Estimates, from a fitted model

For each compound: ML-estimated Vickers hardness [GPa]; ML-estimated elastic modulus [gigapascals]; ML-estimated characteristic Debye temperature [K]; ML-estimated bulk modulus B [GPa]; ML-estimated formation enthalpy [eV/atom]
BaHfAlN3 12.7 184 400 129 -1.60
ZrCu3.96Ag1.04 6.1 164 320 143 -0.16
Mg4N (Pm-3m) 2.68 83 490 56 -0.32
Er2Nb6Si2C5 6.4 289 500 187 -0.68
MgO6Si2Sr 7.6 160 590 104 -3.33
LaTe4 1.33 52 170 40.2 -0.98
Au5In4Nd2 2.98 81 190 88 -0.59
TlAs (Pm-3m) 1.10 52 160 48.5 0.00
Na3.95K0.05TeO5 2.92 98 450 70 -1.79
Cu1.1Pt0.83Pd0.1372Ni0.0028Bi0.97S2.96 (P2_12_12_1) 1.54 59 210 57 -0.40
Ta0.95Nb0.05C0.94 17.7 509 600 344 -0.74
La0.13Ho2.87NbO7 8.8 196 440 139 -3.65
RbGa 0.99 17.4 150 14.9 -0.17
Mn0.94Fe0.06TiO3 6.3 183 550 168 -2.82
Tl3BiS3 0.486 21.9 120 21.7 -0.38
S0.99Re0.01 0.58 15.4 180 9.3 -0.03